Estimates, from a fitted model

Columns: ML-estimated Debye temperature θ_D [K]; ML-estimated total thermal conductivity [W/(cm K)]; ML-estimated incompressibility [gigapascals]
Y0.9Sm0.1Ni3B2 | 530, 0.284, 181
Rh2Au5 | 200, 0.55, 186
Pb0.4Pd0.6I2 | 110, 0.0067, 17.6
CoBiAsO | 220, 0.109, 85
GdAgS4 | 250, 0.0109, 60
CeMnEr3Al8 | 350, 0.060, 88
BaFe2As1.54P0.46 | 320, 0.0256, 72
Ce2V3P5 | 400, 0.0457, 111
Nd2V2H2Se4S17 | 210, 0.0102, 22.8
CaGe2(BO4)2 | 560, 0.0371, 103
Li1.53In0.47 | 260, 0.398, 24.8
Zr3P3Ni4 (No. 62) | 470, 0.077, 175
Ta6Co6N | 350, 0.0381, 276
Ga3Ag4NO8 | 310, 0.0191, 118
YPd0.6Pt0.4Cd | 220, 0.165, 90
Mn3Ti2O7 | 530, 0.0357, 151
BaFe2As1.1P0.9 (I4/mmm) | 340, 0.0291, 75
CuI2 | 130, 0.0148, 17.6
SrPdBi2 | 170, 0.129, 58
Nb0.37Zr0.63 (No. 229) | 190, 0.138, 107
CsNi2Te2 | 140, 0.0484, 27.8
Ca3Si0.03Ge0.97O | 430, 0.0153, 68
SmH7CS2NO8 | 320, 0.0094, 32.1
Ba2ZnCo2P2O2 | 300, 0.0428, 78
Os0.96Ni0.04 | 470, 0.79, 399
CoOsMoGa | 330, 0.072, 260
LaB2NO2 | 430, 0.0445, 91
Na6Cd16Cu7 (No. 225) | 220, 0.81, 51
SrAl0.59GeGa0.41 | 280, 0.116, 51
La(MnPd)2 | 200, 0.135, 84
AuRh8 | 400, 0.99, 247
K(PtSe)2 | 150, 0.066, 37.2